Estimated by a model fitted to DFT

When the Ti–O complex (TiB–ON) in hexagonal BN is calculated with estimated HSE06, the binding energy (positive if they attract) (Fermi level at the valence band's top) is -0.59 eV.
When O on C's site next to Sc on Si's site in 4H-SiC in P63mc is calculated with ML-predicted HSE06, the binding energy (positive if they attract) (O_C(+2) + Sc_Si(-1) → O_C–Sc_Si(+1)) is 2.41 eV.
When Lu on Ga's site next to Mo on Ga's site in zinc-blende GaAs in F-43m is calculated with estimated HSE06, the binding energy (positive if they attract) (Lu_Ga(0) + Mo_Ga(+2) → Lu_Ga–Mo_Ga(+2)) is 0.04 eV.
When the Ni–N complex (Ni_i–N_i) in diamond cubic Si is calculated with estimated HSE06, the binding energy (positive if they attract) (N_i(-1) + Ni_i(0) → N_i–Ni_i(-1)) is 0.86 eV.
We ran ML-predicted HSE06 on the vacancy–Sn complex (VAl–SnAl) in alpha-Al2O3 in R-3c, rhombohedral and found that its binding energy (positive if they attract) (Sn_Al(+1) + v_Al(-3) → Sn_Al–v_Al(-2)) is 1.73 eV.
When the Sc–Cd complex (ScIn–CdZn) in monoclinic InGaZnO4 in P2/m, monoclinic (alloy in an ordered configuration) is calculated with estimated HSE06, the binding energy (positive if they attract) (Cd_Zn(+1) + Sc_In(0) → Cd_Zn–Sc_In(+1)) is 0.1 eV.
We ran estimated HSE06 on the Li–F complex (LiSi–FO) in orthorhombic Si2N2O in Cmc21, orthorhombic and found that its binding energy (positive if they attract) (F_O(+1) + Li_Si(-2) → F_O–Li_Si(-1)) is 3.29 eV.
We ran ML-predicted HSE06 on the F–C complex (FO–CLa) in A-type La2O3 and found that its binding energy (positive if they attract) (C_La(+1) + F_O(+1) → C_La–F_O(+2)) is 0.45 eV.
We ran ML-estimated HSE06 on the Cu–Y complex (Cu_i–Y_Ga) in wurtzite GaN in P63mc, hexagonal and found that its binding energy (positive if they attract) (Y_Ga(0) + Cu_i(+1) → Y_Ga–Cu_i(+1)) is 0.28 eV.
We ran estimated HSE06 on the Mn–I complex (MnIn–IAs) in CuAu-I ordered In0.5Ga0.5As (alloy in an ordered configuration) and found that its binding energy (positive if they attract) (between neutral defects) is 1.27 eV.
When the Ta–La complex (TaW–LaW) in 2H-WSe2 is calculated with ML-predicted HSE06, the binding energy (positive if they attract) (La_W(-2) + Ta_W(-1) → La_W–Ta_W(-3)) is -0.76 eV.
When La on Hf's site next to Nb on Hf's site in HfO2 in Pca21 is calculated with estimated HSE06, the binding energy (positive if they attract) (La_Hf(-1) + Nb_Hf(-3) → La_Hf–Nb_Hf(-4)) is -0.04 eV.
When the Cl–Mn complex (Cl_i–Mn_Al) in wurtzite AlN in P63mc, hexagonal is calculated with ML-HSE06, the binding energy (positive if they attract) (Mn_Al(-1) + Cl_i(+1) → Mn_Al–Cl_i(0)) is 1.41 eV.
We ran ML-predicted HSE06 on the H–Mo complex (H_i–Mo_In) in bixbyite In2O3 and found that its binding energy (positive if they attract) (Mo_In(+1) + H_i(+1) + e⁻ → Mo_In–H_i(+1)) is -0.28 eV.
When B on In's site next to Cd on In's site in zinc-blende InP in F-43m is calculated with ML-predicted HSE06, the binding energy (positive if they attract) (B_In(0) + Cd_In(-1) → B_In–Cd_In(-1)) is 0.04 eV.
We ran surrogate HSE06 on the Mg–F complex (MgCe–FO) in fluorite CeO2 and found that its binding energy (positive if they attract) (F_O(+1) + Mg_Ce(0) → F_O–Mg_Ce(+1)) is 0.48 eV.
When Y on Ge's site next to interstitial Cu in rutile GeO2 in P42/mnm is calculated with ML-predicted HSE06, the binding energy (positive if they attract) (Y_Ge(-1) + Cu_i(+1) → Y_Ge–Cu_i(0)) is 0.72 eV.
We ran ML-estimated HSE06 on the Mn–C complex (Mn_i–C_i) in zinc blende ZnSe and found that its binding energy (positive if they attract) (C_i(0) + Mn_i(+1) → C_i–Mn_i(+1)) is 1.16 eV.
When the F–Se complex (F_i–Se_As) in cubic BAs is calculated with ML-HSE06, the binding energy (positive if they attract) (between neutral defects) is 2.64 eV.
We ran ML-predicted HSE06 on the Zn–P complex (ZnSr–PO) in tetragonal SrTiO3 in I4/mcm, tetragonal and found that its binding energy (positive if they attract) (between neutral defects) is 1.06 eV.
When the Na–As complex (NaTi–AsO) in rutile TiO2 in P42/mnm, tetragonal is calculated with surrogate HSE06, the binding energy (positive if they attract) (As_O(0) + Na_Ti(-3) → As_O–Na_Ti(-3)) is 0.23 eV.
When the Sb–B complex (SbGe–BGe) in diamond-cubic Ge in Fd-3m, cubic is calculated with surrogate HSE06, the binding energy (positive if they attract) (B_Ge(-1) + Sb_Ge(+1) → B_Ge–Sb_Ge(0)) is 0.34 eV.
When F on Te's site next to I on Te's site in zinc-blende CdTe in F-43m is calculated with estimated HSE06, the binding energy (positive if they attract) (F_Te(+1) + I_Te(+1) → F_Te–I_Te(+2)) is -0.02 eV.
When B on Hf's site next to Mg on Zr's site in HfZrO4 in Pc (an ordered alloy) is calculated with surrogate HSE06, the binding energy (positive if they attract) (Fermi level at the host's own trapped hole's level) is 1.1 eV.